These calculated values have been blurred a little, so none is exact

Compound; Space group; System; Functional; Remark; Result
zinc blende Si0.5Ge0.5; -; antimony–antimony complex (SbSi–SbSi), alloy in an ordered configuration; approximate hybrid DFT (HSE06); -; binding energy Eb (Sb_{Si}• + Sb_{Si}• -> (Sb_{Si}-Sb_{Si})••, > 0 is attractive) 0.05 eV
o-HfO2; Pca21, orthorhombic; hafnium-site titanium (TiHf); approximate hybrid DFT (HSE06); -; (0/−1) charge transition level above the VBM 3.66 eV
monoclinic ZrO2; P21/c; Ca on Zr's site next to F on O's site; approximate hybrid DFT (HSE06); "the host may rearrange around Ca_Zr–F_O(+1); the host may rearrange around Ca_Zr(0)"; binding energy Eb (Ca_{Zr}× + F_{O}• -> (Ca_{Zr}-F_{O})•, > 0 is attractive) 0.33 eV
BN; F-43m, cubic; Zn_{i} migration, zinc-blende, q=+2; approximate hybrid DFT (HSE06); -; E_mig for 3D diffusion 1.51 eV
beta-Ga2O3; C2/m, monoclinic; carbon–fluorine complex (CO–FO); approximate hybrid DFT (HSE06); "C_O–F_O(+6) may not be converged; C_O(+5) may not be converged"; binding energy Eb (C_{O}••••• + F_{O}• -> (C_{O}-F_{O})••••••, > 0 is attractive) -0.91 eV
alpha-Al2O3; R-3c; C on O's site next to Ge on Al's site; approximate hybrid DFT (HSE06); "C_O–Ge_Al(+4) may not be converged; the host may rearrange around C_O–Ge_Al(+4)"; binding energy Eb (C_{O}••• + Ge_{Al}• -> (C_{O}-Ge_{Al})••••, > 0 is attractive) -0.95 eV
GaP; F-43m, cubic; F_{i} migration, zinc-blende, q=-1; approximate DFT (r2SCAN); -; E_mig for 3D diffusion 0.91 eV
HfZrO4; Pc; Al on Zr's site next to Si on Hf's site, an ordered alloy; approximate hybrid DFT (HSE06); -; (0/−1) charge transition level above the VBM 1.12 eV
2H-MoS2; -; fluorine–hydrogen complex (F_{S}–H_{i}); approximate hybrid DFT (HSE06); -; binding energy Eb (F_{S}• + H_{i}• -> (F_{S}-H_{i})••, > 0 is attractive) -0.13 eV
YF3; Pnma, orthorhombic; Br_{i} migration, orthorhombic, q=+1; approximate DFT (r2SCAN); -; barrier to migration in the [0 1 0] direction 0.42 eV
wurtzite GaN; -; carbon–oxygen complex (CN–ON); approximate hybrid DFT (HSE06); -; binding energy Eb (neutral pair from neutral constituents, > 0 is attractive) 3.52 eV
4H-SiC; -; boron–gallium complex (BSi–GaSi); approximate hybrid DFT (HSE06); -; binding energy Eb (EF at the CBM, > 0 is attractive) -0.61 eV